# Estimates from a network trained on simulations (not simulated directly)

When NaGaSiSe4 in No. 82 is calculated with ML-DD-r²SCANH with spin-orbit coupling, the predicted E_gap is 4.1 eV. When the (110) facet of SnTeS4 in No. 1 is calculated with ML-r²SCAN+rVV10, the IP is 6.0 eV. We ran ML-r²SCAN+rVV10 on TaB(010) deposited on Ba3SnO(111) (remark: this method failed a lab check) and found that its work of separation W_sep is 2.4 J/m2. We ran ML-r²SCAN+U on the (110) facet of BaPbCrF7 in No. 14 and found that its IP is 6.4 eV. When BaSe3 in No. 113 is calculated with ML-r2SCAN meta-GGA, the optical permittivity ε_opt is 7.3. We ran ML-r²SCAN+rVV10 on the Zn(10-10)/α-In2Se3 monolayer (octahedral In down) junction and found that its unrelaxed separation energy per unit area is 0.5 J/m2. When melt-quenched amorphous Si0.65La0.25Ti0.06Ca0.04O1.835 is calculated with ML-r²SCAN+rVV10 (remark: a learned potential made the glass), the elastic modulus (E) is 70 GPa. We ran ML-r2SCAN meta-GGA on NiZnAl4 in No. 182 and found that its modulus of elasticity in shear is 63 GPa.